Machine-learning estimates, not calculations

I4/mmm TiAl3(101) on P6/mmm LaZn5(10-10) | ML-r2SCAN+rVV10 | work of separation: 2.76 J m-2
C15 YPt2(110) with a rhombohedral Sb(0001) overlayer | ML-r2SCAN+rVV10 | work of separation: 1.76 J m-2
δ-ZnCl2(110) with a bcc Nb(110) overlayer | ML-r2SCAN+rVV10 (remark: this method failed a lab check: work of separation) | work of separation: 1.38 J m-2
WC-type ZrTe(10-10) with an orthorhombic YGe(001) overlayer | ML-r2SCAN+rVV10 | work of separation: 0.95 J m-2
tetragonal Cu2CdSiTe4(001) with a hexagonal Sm(0001) overlayer | ML-r2SCAN+rVV10 (remark: this method failed a lab check: work of separation) | work of separation: 1.82 J m-2
bcc K(100) with an AlB2-type YSi2(10-11) overlayer | ML-r2SCAN+rVV10 | work of separation: 0.75 J m-2
P6322 BaAl2O4(10-10) on R-3 ZnGeO3(0001) | ML-r2SCAN+rVV10 | work of separation: 1.66 J m-2
orthorhombic ThS2(011) with a tetragonal ZrO2(101) overlayer | ML-r2SCAN+rVV10 | work of separation: 1.21 J m-2
bcc Ta(110) with a trigonal IrGe4(0001) overlayer | ML-r2SCAN+rVV10 | work of separation: 3.92 J m-2
P6/mmm YCo5(0001) on Cmcm Hf3AlN(001) | ML-r2SCAN+rVV10 | work of separation: 4.11 J m-2
orthorhombic Ag2BaSnS4(001) with a tetragonal MoSi2(001) overlayer | ML-r2SCAN+rVV10 (remark: this method failed a lab check: work of separation) | work of separation: 1.16 J m-2
monoclinic YNbO4(22-1) with a trigonal Sb2Te(0001) overlayer | ML-r2SCAN+rVV10 (remark: this method failed a lab check: work of separation) | work of separation: 0.4 J m-2
tetragonal Hf5Te4(110) with a hexagonal TiSe(10-10) overlayer | ML-r2SCAN+rVV10 | work of separation: 0.63 J m-2
P6/mmm AlB2(10-11) on P21/m Ir4Si5(100) | ML-r2SCAN+rVV10 | work of separation: 2.38 J m-2
hexagonal SrAgP(10-12) with a fcc Pd(110) overlayer | ML-r2SCAN+rVV10 (remark: this method failed a lab check: work of separation) | work of separation: 2.66 J m-2
rhombohedral KLaO2(10-14) with a hexagonal Ti2AlC(0001) overlayer | ML-r2SCAN+rVV10 (remark: this method failed a lab check: work of separation) | work of separation: 1.36 J m-2
B2 ErMg(111) with an orthorhombic SrSn(010) overlayer | ML-r2SCAN+rVV10 | work of separation: 1.26 J m-2
cubic KZnF3(110) with a tetragonal ZnSnAs2(110) overlayer | ML-r2SCAN+rVV10 | work of separation: 0.72 J m-2
tetragonal NbPd3(001) with a cubic TiC(100) overlayer | ML-r2SCAN+rVV10 | work of separation: 3.41 J m-2
rhombohedral PdCoO2(0001) with a cubic V3Sn(110) overlayer | ML-r2SCAN+rVV10 | work of separation: 5.67 J m-2
cubic NbRuSb(110) with a tetragonal SnO2(101) overlayer | ML-r2SCAN+rVV10 | work of separation: 2.54 J m-2
La(111) on HfO2(110) (polar orthorhombic hafnia structure) | ML-r2SCAN+rVV10 (remark: this method failed a lab check: a work of adhesion's change between two substrates) | work of separation: 1.83 J m-2
orthorhombic Pb3O4(100) with a rhombohedral LiPb(01-12) overlayer | ML-r2SCAN+rVV10 (remark: this method failed a lab check: work of separation) | work of separation: 1.63 J m-2
fcc Ni(100) with an AuCu3-type TmIn3(110) overlayer | ML-r2SCAN+rVV10 | work of separation: 2.99 J m-2
rhombohedral LiRhO2(10-14) with a monoclinic Pt3Si(10-1) overlayer | ML-r2SCAN+rVV10 (remark: this method failed a lab check: work of separation) | work of separation: 2.18 J m-2
cubic AlAs(110) with an α-Ti3SiC2(0001) overlayer | ML-r2SCAN+rVV10 (remark: this method failed a lab check: work of separation) | work of separation: 2.84 J m-2
tetragonal LaOCl(001) with a rhombohedral CsGeI3(11-20) overlayer | ML-r2SCAN+rVV10 | work of separation: 0.19 J m-2
C15 NdMg2(100) with a tetragonal NbP(001) overlayer | ML-r2SCAN+rVV10 | work of separation: 2.9 J m-2
L12 ThRh3(100) with a cubic SrHg(100) overlayer | ML-r2SCAN+rVV10 | work of separation: 3.37 J m-2
rhombohedral Ba2PCl(10-14) with a tetragonal MnPd(001) overlayer | ML-r2SCAN+rVV10 (remark: this method failed a lab check: work of separation) | work of separation: 1.24 J m-2
pyrochlore Bi2Ir2O7(100) with a tetragonal VNi3(001) overlayer | ML-r2SCAN+rVV10 | work of separation: 3.64 J m-2
P42/mnm CoGa3(001) on P-31c Ti6O(0001) | ML-r2SCAN+rVV10 | work of separation: 3.84 J m-2